Compound & Space group & System & Functional & Remark & Result \\
\hline
cubic indium rhodium telluride (InRhTe) & F$\bar{4}$3m & - & ML-r2SCAN+rVV10 & - & G-modulus 33.4 GPa \\
trigonal tin strontium sulfide (SnSr$_{2}$S$_{3}$) & P$\bar{3}$m1 & - & ML-HSE06 & - & optical dielectric constant 6.12 \\
hexagonal Co(10$\bar{1}$1) contact to tetragonal MnO$_{2}$(100) & - & - & ML-r2SCAN+rVV10 with HSE06 band edges & this method failed a lab check & φ$_{Bn}$ 0.27 eV \\
ScRuZn & I4mm & - & ML-r²SCAN & - & formation energy from the elements -0.40 eV/atom \\
tetragonal yttrium bismuth telluride (Y$_{3}$Bi$_{2}$Te) & I4/mmm & neutral tellurium vacancy ($\mathrm{V_{Te}}$), at the Te-rich extreme & ML-r²SCAN & - & formation energy E$_{f}$ 4.11 eV \\
a-HfO$_{2}$-MgO-TiO$_{2}$ (molar ratio 48:34:18) & - & - & ML-r2SCAN+rVV10 & a learned potential made the glass & density 6.84 g/cc \\
interface between Sc$_{5}$Sn$_{3}$ and SiGe(110) & - & - & ML-r²SCAN & - & interface energy per unit area -0.14 J/m2 \\
C18H18N4NiO6 & P-1 & (10-1) surface & ML-r2SCAN+D4 & - & E$_{vac}$ − E$_{VBM}$ 4.91 eV \\
trigonal calcium chromium sulfide (Ca$_{3}$Cr$_{2}$S$_{6}$) & P31m & - & ML-r2SCAN and PBEsol+U & - & optical dielectric constant 7.94 \\
MAX-phase Zr$_{2}$InN(0001) contact to orthorhombic AlGaN$_{2}$(010) [wurtzite (10-10)] & - & - & ML-r2SCAN+rVV10 with HSE06 band edges & this method failed a lab check & φ$_{Bn}$ 1.69 eV \\
trigonal GaBi$_{7}$Ge$_{8}$Te$_{20}$ & P3m1 & - & ML-PBEsol & - & G-modulus 19.9 GPa \\
I4/m Ga2Te5(100) on I4/mmm Ba2ZnN2(101) & - & - & ML-r2SCAN+rVV10 with HSE06 band edges & - & E$_{v}$(Ga$_{2}$Te$_{5}$) - E$_{v}$(Ba$_{2}$ZnN$_{2}$) -0.77 eV \\